a Mo3V electrode on amorphous hafnium oxide was studied in ML-r²SCAN (remark: a learned potential made the glass), where its rigid work of separation equals 2.82 J/m^2.
MoSi2N4 monolayer/arsenic (0001) was studied in ML-r2SCAN+rVV10 with HSE06 band edges (remark: this method failed a lab check), where its electron Schottky barrier equals 0.87 eV.
Hf on N's site in HfTi2N4 in R-3m was studied in ML-HSE (remark: further charges may be stable), where its (0/-1) CTL above the VBM equals 1.33 eV.
Within ML-r²SCAN, a dilute Sr impurity in manganese in P4_132, #213 is found to have a ΔH_sol (elemental solute reference) of 3.00 eV.
Ni5Pt7 in P321 was studied in ML-r²SCAN, where its intraband plasma frequency equals 4.57 eV.
Y2Cu2Si in C2/c, #15 was studied in ML-r²SCAN, where its intraband plasma frequency equals 2.51 eV.
AlGaN2 (100) [wurtzite (11-20)] covered by Ta2Se (001) was studied in ML-r2SCAN+rVV10 with HSE06 band edges (remark: this method failed a lab check), where its electron Schottky barrier equals 2.01 eV.
Within ML-r2SCAN with HSE06's shift, 49.6Ta2O5-45SiO2-5.4Y2O3 glass (mol%) (remark: a learned potential made the glass; this method failed a lab check) is found to have a predicted optical gap E_opt from Tauc extrapolation of 4.90 eV.
Within ML-r2SCAN+rVV10 with HSE06 band edges, tungsten diselenide monolayer/indium (101) (remark: this method failed a lab check) is found to have an electron Schottky barrier of 0.52 eV.
amorphous SiO2/HfO2 with a mixed-oxide dipole layer (50% Ag, 50% Zr) was studied in ML-r²SCAN (remark: a learned potential made the glass; this method failed a lab check; the HfO2 is largely crystalline), where its shift in threshold voltage equals -0.677 V.
Within ML-HSE, Zn2EuNbO6 in P-6, #174 is found to have a predicted energy gap of 3.04 eV.
Within ML-r2SCAN+rVV10, Zr5Bi3 in P6_3/mcm, #193 is found to have an intraband plasma frequency of 2.60 eV.
Nb on Ti's site in In2Ti2O7 in C2/m (in the growth that favours it most) was studied in ML-r2SCAN with HSE06 band edges (remark: further charges may be stable), where its midgap formation energy equals -0.24 eV.
Within ML-r2SCAN+rVV10, La4PtO3 in R-3m, #166 is found to have a predicted energy gap of 0.00 eV.
Within ML-HSE, Tl4VF7 in P3, #143 is found to have an electronic part of the relative permittivity (ε_el) of 3.18.
Within ML-r2SCAN+rVV10 with HSE06 band edges, P-31m Ta2N(10-10) on Cmcm InPO4(011) (remark: this method failed a lab check) is found to have an electron Schottky barrier of 0.88 eV.